# Predictions of a model fitted to DFT for possibly hypothetical materials (not calculations)

compound & space group & case & theory & remark & (0/−1) CTL above the VBM [eV] \\
\hline
Ca6Bi2AsP & P21/c & Li on Ca's site & ML-HSE & further charges may be stable & 0.17 \\
ZrO2 & Pnma & Al on Zr's site & ML-r2SCAN with HSE06 band edges & further charges may be stable & 1.01 \\
BaMg2P2 & P-3m1 & Cr on Mg's site & ML-HSE & further charges may be stable & 1.27 \\
Ca2LaNbO6 & R3 & point defect Ti_Nb & ML-r2SCAN with HSE06 band edges & further charges may be stable & 1.23 \\
ZnAu2F8 & P2_1/c & point defect O_F & ML-r2SCAN with HSE06 band edges & further charges may be stable & 3.42 \\
C4H6Cl2N2OV & P-1 & point defect K_Cl & ML-DD-RSH-CAM & further charges may be stable & 4.30 \\
Cu2CdGeSe2S2 & Fmm2 & Mn on Cd's site & ML-HSE & further charges may be stable & 1.47 \\
PaSc5C5 & Cm & point defect V_Sc & ML-HSE & further charges may be stable & 0.19 \\
WOBr4 & I4 & point defect Nb_W & ML-r2SCAN+rVV10 with HSE06 band edges & further charges may be stable & 0.67 \\
BiRhSe & P2_13 & point defect V_Rh & ML-HSE & further charges may be stable & 0.29 \\
BeSc2S4 & P6_3/mcm & point defect Ni_Be & ML-DD-RSH-CAM & further charges may be stable & 2.16 \\
Sr2BiScO6 & P21/c & Pd on Sc's site & ML-r2SCAN with HSE06 band edges & further charges may be stable & 2.74 \\
KAl3As2Se2 & P-4m2 & Se vacancy & ML-DD-RSH-CAM & further charges may be stable & 2.18 \\
HgGa2Se3 & C2/m & point defect V_Se & ML-DD-RSH-CAM & further charges may be stable & 1.68 \\
Lu2WO6 & P2/c & interstitial H & ML-HSE & further charges may be stable & 4.46 \\
Ga2SbAs & I-42d & Mg on Ga's site & ML-r2SCAN+rVV10 with HSE06 band edges & further charges may be stable & 0.01 \\
K2TeI6 & P2_1/c & point defect H_i & ML-DD-RSH-CAM & further charges may be stable & 1.82 \\
NaLiGe2Cl6 & R3 & point defect Cl_i & ML-HSE & further charges may be stable & 1.27 \\
chalcopyrite InGaAs2 & - & point defect As_i & ML-r2SCAN with HSE06 band edges & further charges may be stable & 0.89 \\
Gd2SiO5 & P2_1/c & point defect Nb_Si & ML-r2SCAN with HSE06 band edges & further charges may be stable & 4.93 \\
CuAl2SbO6 & P6_3/mcm & point defect N_O & ML-HSE & further charges may be stable & 1.11 \\
Bi6HfO8(AsO4)2 & C2 & point defect O_i & ML-r2SCAN with HSE06 band edges & further charges may be stable & 1.37 \\
Ba(BF4)F & Pmn2_1 & point defect V_Ba & ML-r2SCAN with HSE06 band edges & further charges may be stable & 2.28 \\
La4C3 & I-43d & point defect Mg_La & ML-r2SCAN with HSE06 band edges & further charges may be stable & 0.00 \\
Mg2Zn3SeS4 & I-4m2 & Br on Se's site & ML-HSE & further charges may be stable & 3.52 \\
BaZrN2 & P4/nmm & Al on Zr's site & ML-r2SCAN with HSE06 band edges & further charges may be stable & 0.58 \\
CaMg(SbO4)F & C2/c & point defect O_F & ML-HSE & further charges may be stable & 2.21 \\
ZnBe3Te4 & P-43m & H on Te's site & ML-HSE & further charges may be stable & 0.53 \\
In2O3 & R-3c & point defect Mg_In & ML-HSE & further charges may be stable & 0.71 \\
MgP2 & P21/c & S on P's site & ML-HSE & further charges may be stable & 1.26 \\
Mg3ZnO4 & Pm-3m & point defect N_O & ML-HSE & further charges may be stable & 1.29 \\
KSe2O3 & Cc & N on O's site & ML-r2SCAN with HSE06 band edges & further charges may be stable & 1.81 \\